{"formula": "glassy Al–Ta–Si–O (20.8 at.% Al, 9.2 at.% Ta, 5.3 at.% Si and 64.7 at.% O)", "xc": "ML-DFT-r2SCAN", "remark": "a learned potential made the glass", "static relative permittivity": 9.5}
{"formula": "glassy Al–Zr–Hf–O (16.6 at.% Al, 12.6 at.% Zr, 6.9 at.% Hf and 63.9 at.% O)", "xc": "ML-DFT-r2SCAN", "remark": "a learned potential made the glass", "static relative permittivity": 16.0}
{"formula": "glassy Zn–Ga–In–O (18.8 at.% Zn, 16.2 at.% Ga, 8.8 at.% In and 56.2 at.% O)", "xc": "ML-DFT-r2SCAN", "remark": "a learned potential made the glass", "static relative permittivity": 13.0}
{"formula": "glassy Al–Hf–O (33.9 at.% Al, 5.1 at.% Hf and 61 at.% O)", "xc": "ML-DFT-r2SCAN", "remark": "a learned potential made the glass", "static relative permittivity": 9.9}